| Compound | Symmetry | System | Theory | Remark | Result |
|---|---|---|---|---|---|
| crystalline Ta3HfN4 on an a-HfO2 substrate, interfacial oxygen 4.5 nm⁻² | - | - | ML-DFT (r2SCAN) | a learned potential made the glass | unrelaxed W_ad 4.9 J/m^2 |
| silicon(IV) oxide | P3121, No. 152 | Te substituting for O | ML-PBE0 | further charges may be stable | donor level (1+/0) above E_v 2.7 eV |
| N3O9Yb | P21/c, No. 14 | - | ML-r2SCAN+rVV10 | - | hole effective mass m_p* 13 mₑ |
| Ge17S61Sb22 glass | - | - | an ML model of a learned potential | - | mass density 3.4 g/cm3 |